Rough figures, taken from calculations and perturbed at random.

Note on an orthorhombic NbB(010)/monoclinic HfO2(11-1) Schottky contact (remark: this method failed a lab check: a barrier's change between two metals on one substrate): ΦBp with approximate r2SCAN+rVV10 with HSE06 band edges is 3.96 eV.
Applied to As interstitial migration in tetragonal stannous oxide (q=-1), approximate r²SCAN gives the upper bound on the 3D migration barrier as 1.71 eV.
Modelling sample 4 of the contact of amorphous Ti0.33(Si,Ge)0.67 on Si0.5Ge0.5 with Ge replaced by S at plane 4, site 3 (1 Ge and 3 Si neighbours) with approximate HSE06+SOC, one finds that the ΔΦBn is -0.30 eV.
The approximate LDA (VASP, on a learned potential's structure, mesh ang: 30) functional places the segregation energy normalised per defect for the Mo Σ3(111) CSL boundary with C solute in interstitial void no. 1 (2-fold simulation cell) at about -2.53 eV.
The approximate HSE06+SOC result for the VBO (In0.1875Ga0.8125As0.9375P0.0625 − In0.9375Al0.0625As) of the In0.1875Ga0.8125As0.9375P0.0625/Al0.0625In0.9375As heterojunction on InP(001) is about 0.08 eV.
According to approximate r²SCAN, the solute–vacancy pair binding energy (negative = repulsive) for Zr migration by the vacancy mechanism in Ru (P63/mmc, hcp, on Ru's site, paired with a vacancy of Ru) equals 0.4 eV.
Question: For B in place of Al or In at the interface of In0.5Al0.5As on InP(001) (0.72×10¹⁴ per cm²), what is the change in the band discontinuities ΔEv and ΔEc (In0.5Al0.5As minus InP) in approximate r²SCAN? Answer: 0.0 eV.
Modelling a Cl_O-C_Al pair in alpha-aluminum oxide (remark: C_Al–Cl_O can rearrange into a lower defect) with approximate HSE, one finds that the association energy (neutral pair from neutral constituents, positive means attraction) is about 4.8 eV.
The short answer is that the approximate r²SCAN work of separation W_sep without relaxation for crystalline WC on amorphous Al2O3 (remark: a learned potential made the glass) is about 1.1 J m-2.
For a N_O-F_O pair in α-quartz germania (remark: the host may rearrange around F_O–N_O(+3); F_O–N_O(+3) may not be converged; F_O–N_O(+1) has rearranged away from the named sites), the charge-state transition level (3+/1+) referenced to the VBM expected from approximate r²SCAN is about -0.2 eV.
Applied to Al substituting for Ga or In at the In0.5Ga0.5P/GaAs(001) interface (2D concentration of 1.56×10¹⁴ atoms per cm²), approximate r²SCAN gives the change in the band discontinuities ΔEv and ΔEc (In0.5Ga0.5P minus GaAs) as 0.0 eV.
Our approximate PBE0 estimate of the charge-state transition level (4+/3+) referenced to the VBM for Nb on Hf's site next to interstitial N in monoclinic HfO2 (P21/c) (remark: Nb_Hf–N_i can rearrange into a lower defect) is 2.2 eV.
Within approximate r²SCAN, the work of separation W_sep without relaxation for largely disordered PbTa on amorphous HfO2 with 2 O/nm² between them (remark: a learned potential made the glass) comes to about 1.42 J m-2.
